Rough figures, taken from calculations and perturbed at random

With approximate r2SCAN, we obtain for F on interstitial sites in Ag (fcc) a kinetic barrier to long-range diffusion (in all three dimensions) of 0.45 eV.
Calculations on a complex of As substituting for N and Cd at a Ga site in hexagonal GaN with approximate HSE06 (remark: As_N–Cd_Ga can rearrange into a lower defect) yield a transition level below conduction band (+1/0) of 2.96 eV.
Calculations on the Ba-on-Hf substitution immediately neighbouring the Mg-on-Hf substitution in m-HfO2 with approximate HSE06 (remark: the host may rearrange around Ba_Hf–Mg_Hf(0); the host may rearrange around Ba_Hf(+1); a lower state of Ba_Hf(+1) may be missing; the host may rearrange around Mg_Hf(+2)) yield a binding energy (positive if they attract) (Fermi level at the host's own trapped hole's level) of 0.4 eV.
Calculations on a nearest-neighbor pair of a fluorine atom at an interstitial site and fluorine replacing a carbon atom in 4H-SiC with approximate HSE06 yield a stabilization energy of the pair in F_C(+2) + F_i(-1) → F_C–F_i(+1) of 3.93 eV.
Calculations on the first-neighbour pair formed by Au substituting for Si and interstitial O in diamond cubic Si [Fd-3m] with approximate HSE06 yield a binding energy (Fermi level at the conduction band's bottom) of 0.82 eV.
With approximate HSE06, we obtain for interstitial H next to interstitial H in monoclinic ZrO2 a binding energy (positive if they attract) (H_i(+1) + H_i(+1) → H_i–H_i(+2)) of -0.13 eV.
Calculations on Hf on Al's site next to Zr on Al's site in 2H-AlN with approximate HSE06 yield a binding energy for E_F pinned at the valence band's top of -0.36 eV.
Calculations on the Sb_Ge-Sb_Ge complex in rutile GeO2 [P42/mnm] with approximate HSE06 yield a binding energy (positive if they attract) (between neutral defects) of -0.92 eV.
With approximate HSE06, we obtain for the Mg_Al-Si_Al pair in rhombohedral LaAlO3 a binding energy associated with Mg_Al(+1) + Si_Al(+1) → Mg_Al–Si_Al(+2) of -0.14 eV.
Calculations on a vacancy of O next to interstitial H in hexagonal La2O3 with approximate HSE06 (remark: the atom fills the vacancy) yield a binding energy of the neutral pair of 2.68 eV.
Calculations on the nearest-neighbour configuration of substitutional As on the Ga site and the Ga monovacancy in cubic GaAs with approximate HSE06 (remark: As_Ga–v_Ga(+1) can rearrange into a lower defect; As_Ga–v_Ga can rearrange into a lower defect) yield a ε(+1/0) measured down from the conduction band edge of 1.26 eV.
Calculations on the nearest-neighbour configuration of Sn on the Zn sublattice and Ga occupying one Zn site in wurtzite ZnO with approximate HSE06 yield a binding energy, neutral complex from neutral partners of -0.06 eV.
Calculations on iron migration by the interstitial mechanism in InGaAs2 [P-4m2] (ordered zinc-blende, charge +1, unpaired electrons: 3) with approximate r2SCAN (remark: The search reached its limit of time before it had tried every likely hop, so a lower path is likelier than usual) yield a migration enthalpy (within the (0 0 1) plane) of 0.1 eV.
Calculations on an In vacancy beside Ti on the In site in bixbyite In2O3 with approximate HSE06 yield an energy gain upon Ti_In(+1) + v_In(-3) → Ti_In–v_In(-2) of 1.58 eV.
Calculations on the Sn_Si-O_i complex in α-quartz SiO2 with approximate HSE06 yield a fixed-charge binding energy for Sn_Si(0) + O_i(+1) → Sn_Si–O_i(+1) of 0.24 eV.
Calculations on a nearest-neighbor pair of substitutional Mg on the Al sublattice and Hf replacing an Al atom in θ-Al2O3 with approximate HSE06 yield a binding energy (attraction positive) for Hf_Al(+1) + Mg_Al(0) → Hf_Al–Mg_Al(+1) of 0.21 eV.